ML-r2SCAN meta-GGA gives Ba5Er8Ni4O21 (I4/m) a single-crystal elastic constant C66 of 63.4 GPa.
ML-r2SCAN meta-GGA predicts that a neutral oxygen vacancy (VO) in ordered Ba₀.₈Ca₀.₂O (I4/m, No. 87) (O-rich) has a change in total magnetic moment of 0.00 μ_B.
ML-r2SCAN meta-GGA predicts that the RhGeTe (100) surface (Pbca, No. 61) has an estimated Eg(surface) of 0.08 eV.
ML-r2SCAN meta-GGA gives Sr₂Al₂Zn₈Ga₃₅Ge₇ (Pbam, No. 55) an A^U of 0.44.